| compound | symmetry | case | functional | remark | result |
|---|---|---|---|---|---|
| (10-1)-oriented Fe5O(PO4)3 surface | P21/m | from the bulk band edges | ML-r2SCAN+U | - | ionization energy 5.53 eV |
| TlInTe2(110)/GdTaO4(001) heterointerface | - | - | ML-r2SCAN+rVV10 with HSE06 band edges | 4f levels left out | valence offset (film less substrate) 3.87 eV |
| Ba2CaTi2O7 | I4/mmm | - | ML-r2SCAN | - | mean electron effective mass 0.70 m_e |
| TaRuRh2B | P4/mmm | - | ML-r2SCAN | - | shear modulus 134 GPa |
| Cs2GdScS4 | Pm | - | ML-r2SCAN+rVV10 | - | hole mass 1.11 m_e |
| GaAs1−xPx (x = 0.25)/ZnxCd1−xSe (x = 0.9375) heterojunction on InP(001) | - | - | ML-HSE06 with spin–orbit coupling | this method failed a lab check | hole barrier from the first layer into the second 0.83 eV |
| HgMgGeO4 | Imma | - | ML-HSE06 | - | predicted band gap 2.30 eV |
| monolayer HfS2 on Pb(111) | - | - | ML-r2SCAN+rVV10 with HSE06 band edges | this method failed a lab check | electron barrier 0.25 eV |
| YCu5/O-terminated diamond(100) interface | - | - | ML-r2SCAN | - | interface energy -4.24 J/m² |
| TiPdGe on ZnTe(110) | - | - | ML-r2SCAN with HSE06 band edges | this method failed a lab check | electron barrier 1.03 eV |
| Mg2Au/BAs(110) interface | - | - | ML-r2SCAN with HSE06 band edges | this method failed a lab check | electron barrier 1.61 eV |
| Bi-doped Ta at 900 K | - | - | ML-r2SCAN | - | free energy of segregation to grain boundaries -0.69 eV |
| CoTaO4 | P2/c | - | ML-r2SCAN | - | mean lattice thermal conductivity with one isotope of each element at 300 K by the Boltzmann equation in r2SCAN 15.8 W/(m K) |
| GaNbO4 | I41/a | - | ML-r2SCAN | - | bulk modulus 224 GPa |
| InxGa1−xAs (x = 0.5)/In0.4375Ga0.5625As0.75Sb0.25 heterojunction on InP(001) | - | - | ML-HSE06 with spin–orbit coupling | this method failed a lab check | hole barrier from the first layer into the second -0.30 eV |
| La0.5Bi0.5Al0.5Sc0.5O3/PbTixGe1−xO3 (x = 0.5) heterojunction on K0.5Ag0.5NbO3(001) | - | - | an ML model of a dielectric-dependent hybrid with spin–orbit coupling | this method failed a lab check | hole barrier from the first layer into the second -0.38 eV |